Estimated by a model fitted to DFT

At the ML-estimated r²SCAN+rVV10 level, the Ba(110)–anti-CdI2-type Nb2C(01−12) interface (remark: this method has passed no lab check, and failed one on pairs that react) shows a work of separation of 1.65 J/m².

According to ML-estimated r²SCAN+rVV10, the Sc(0001)–Al-terminated 211 MAX-type Ti2AlC(0001) interface (remark: this method has passed no lab check, and failed one on pairs that react) has a work of separation of 2.97 J/m².

According to ML-estimated r²SCAN+rVV10, TaRu(101)/TiO2(100) (P42/mnm) (remark: this method failed a lab check: work of separation) has a work of separation of 2.75 J/m².

According to ML-estimated r²SCAN+rVV10, Mo3B2(110)/Nb3Te(110) has a work of separation of 6.26 J/m².

According to ML-estimated r²SCAN+rVV10, Co2MnAl(100)/InP(110) (remark: this method failed a lab check: work of separation) has a work of separation of 2.41 J/m².

At the ML-estimated r²SCAN+rVV10 level, hexagonal MoS2(0001)/SrMg2As2(0001) shows a work of separation of 0.43 J/m².

According to ML-estimated r²SCAN+rVV10, FeB(210)/ZrS(001) has a work of separation of 1.58 J/m².

According to ML-estimated r²SCAN+rVV10, TaSe3(001)/cubic ZrO2(110) (remark: this method failed a lab check: work of separation) has a work of separation of 0.5 J/m².

According to ML-estimated r²SCAN+rVV10, Fm-3m TbAs(100) on R-3m AgInO2(01-12) (remark: this method failed a lab check: work of separation) has a work of separation of 1.23 J/m².

At the ML-estimated r²SCAN+rVV10 level, I222 Ag2BaSnS4(100) on P63mc MgTe(11-20) shows a work of separation of 0.73 J/m².

At the ML-estimated r²SCAN+rVV10 level, YH2(110)/HfW2(111) shows a work of separation of 2.45 J/m².

According to ML-estimated r²SCAN+rVV10, I4/mcm BaTe2(112) on P21/c HfO2(10-1) has a work of separation of 1.03 J/m².